ML-DFT-r2SCAN predicts that a neutral O vacancy in NaLa3RuO6 (R-3c) (O-rich) has a formation energy E$_f$ of 5.1 eV.